Crystal, Space group, System, Functional, Remark, Result
Sr2Ta2VAsO12, P3, -, ML-r2SCAN meta-GGA, without LO-TO splitting, highest Γ-point phonon frequency 818 cm⁻¹
Sr2Ag3Ba4Al, P-4m2, -, ML-r2SCAN meta-GGA, -, intraband plasma frequency 2.23 eV
amorphous Sb7As6Si5S82, -, -, ML-HSE06 hybrid DFT, a learned potential made the glass, predicted band gap excluding tail states 2.73 eV
"PbTiO3/YScO3 heterostructure, pseudomorphic on NaTa0.5Sb0.5O3(001)", -, -, an ML model of a dielectric-dependent hybrid + spin-orbit coupling, this method failed a lab check, valence band offset ΔEv (positive if lower in YScO3) 1.19 eV
amorphous Ta84Zr11La5 oxide, -, -, ML-r2SCAN+rVV10, a learned potential made the glass, energy of formation ΔEf -3.13 eV/atom
calcium ruthenium carbide Ca2Ru2C3, "P2_1/c, monoclinic", (11-2) surface, ML-r2SCAN meta-GGA, -, vacuum work function 3.44 eV
V2Te6MoAs6, "R3m, rhombohedral", -, ML-r2SCAN+D4, -, G-modulus 21.4 GPa
Ni3MgSc4 intermetallic, "P4/mmm, tetragonal", -, ML-r2SCAN meta-GGA, -, B0 89 GPa
magnesium scandium aluminum oxide Mg2Sc3AlO8, "C2/m, monoclinic", -, ML-r2SCAN meta-GGA, -, predicted electronic band gap 4.38 eV
"Al3Hf/a-Al2O3 interface, with 4.5 interfacial O atoms per nm²", -, -, ML-r2SCAN meta-GGA, a learned potential made the glass, unrelaxed interfacial separation energy per unit area 2.35 J/m2
In0.4375Ga0.5625P/Al0.25Ga0.75As0.375P0.625 on Si(001), -, -, ML-HSE06 + spin-orbit coupling, this method failed a lab check, conduction band offset ΔEc (positive if lower in In0.4375Ga0.5625P) 0.02 eV
amorphous Y0.37Hf0.34Zr0.29O1.815, -, -, ML-r2SCAN with HSE06's shift, a learned potential made the glass; this method failed a lab check, predicted Tauc gap energy ET 5.31 eV
B7AsP6, "P3m1, trigonal", -, ML-r2SCAN meta-GGA, -, predicted electronic band gap 1.16 eV
Ba2YFeSi10Ni, I4/mmm, -, ML-r2SCAN meta-GGA, -, bulk resistivity at room temperature 43.1 uOhm cm
gallium, "Fm-3m, cubic", dilute Si solute, ML-r2SCAN meta-GGA, -, solution energy E_sol (elemental solute reference) 0.77 eV
AlGaAs2(001) with an Y2Au overlayer, -, -, ML-r2SCAN meta-GGA, -, energy per unit interface area -1.20 J/m2
"La0.5Bi0.5Al0.75Sc0.25O3/BiSc0.5Lu0.5O3 heterostructure, pseudomorphic on SrSn0.75Ti0.25O3(001)", -, -, an ML model of a dielectric-dependent hybrid + spin-orbit coupling, this method failed a lab check, conduction band offset ΔEc (positive if lower in La0.5Bi0.5Al0.75Sc0.25O3) 0.18 eV
"AlGaAs (Al fraction 0.125)/InAlP (In fraction 0.375) heterostructure, pseudomorphic on InP(001)", -, -, ML-HSE06 + spin-orbit coupling, this method failed a lab check, conduction band offset ΔEc (positive if lower in Al0.125Ga0.875As) 0.23 eV
Al2SiSe, "I-42d, tetragonal", "native Se interstitial (Se_i), in the growth that favours it most", ML-r2SCAN+rVV10 with HSE06 band edges, further charges may be stable, formation energy with the Fermi level at midgap 2.91 eV
Fm-3m Pb(100) on R-3c Fe2O3(10-11), -, -, ML-r2SCAN+rVV10 with HSE06 band edges, this method failed a lab check, Ec − EF at the interface 1.13 eV
CoI2·6H2O, C2/m, -, ML-HSE06 hybrid DFT, -, predicted electronic band gap 3.93 eV
amorphous Si0.69Sc0.19Al0.12O1.845, -, -, ML-HSE06 hybrid DFT, a learned potential made the glass, predicted Eg (with band tails) 5.71 eV
Ba4Sr2Fe2Cu2O11, Pma2, -, ML-r2SCAN and HSE06, -, total (electronic + ionic) dielectric constant 15.1
Y2Se, P-3m1, (0001) surface, ML-r2SCAN meta-GGA, -, vacuum work function 3.63 eV
scandium indium nitride ScIn7N8, "C2, monoclinic", -, ML-r2SCANh, without LO-TO splitting, highest Γ-point phonon frequency 647 cm⁻¹
tantalum titanium copper antimonide Ta21Ti21Cu2Sb17, "R3m, rhombohedral", -, ML-r2SCAN meta-GGA, -, predicted electronic band gap 0.00 eV
PbHfO3/Sr0.5Ca0.5Sn0.75Ge0.25O3 on SrTiO3(001), -, -, an ML model of a dielectric-dependent hybrid + spin-orbit coupling, this method failed a lab check, conduction band offset ΔEc (positive if lower in PbHfO3) -0.03 eV
C8H12MnBa2N12, R-3, -, ML-r2SCAN+rVV10, -, G-modulus 8.4 GPa
Y2Co15Ni2 intermetallic, "R-3m, rhombohedral", -, "ML-r2SCAN, from the Fermi surface", -, average plasma frequency 3.66 eV
sodium strontium calcium phosphide Na3Sr4CaP5, "P1, triclinic", -, ML-r2SCAN meta-GGA, -, B0 41.5 GPa
barium tungsten oxide Ba11W4O23, "Aem2, orthorhombic", -, ML-r2SCAN meta-GGA, -, hole mass 9.2 m_0
MgPd3Pt6Au5 intermetallic, "Pm, monoclinic", -, ML-r2SCAN meta-GGA, -, intraband plasma frequency 4.52 eV